Calculated results with some random noise added

approximate HSE06 run on diamond cubic Si in Fd-3m, bismuth on the silicon site paired with a bismuth atom occupying a silicon site finished: binding energy with pair and constituents neutral = -0.05 eV
approximate HSE06 run on wurtzite GaN, nearest-neighbor pair of Li in place of one Ga atom and Fe on the Ga site finished: energy lowering upon pairing, Fe_Ga(0) + Li_Ga(-1) → Fe_Ga–Li_Ga(-1) = -0.04 eV
approximate HSE06 run on polar orthorhombic HfO2, La in place of one Hf atom next to substitutional Sr on the Hf sublattice finished: binding energy for La_Hf(-1) + Sr_Hf(-2) → La_Hf–Sr_Hf(-3) = -0.15 eV
approximate HSE06 run on Hf0.5Zr0.5O2 in hafnia's polar orthorhombic form, with Hf and Zr in alternate (001) planes, W on Hf's site next to interstitial O (remark: W_Hf–O_i(-6) may not be converged; some electrons of W_Hf–O_i(-6) may be the host's own; some electrons of W_Hf(-4) may be the host's own) finished: association energy for W_Hf(-4) + O_i(-2) → W_Hf–O_i(-6) = -0.01 eV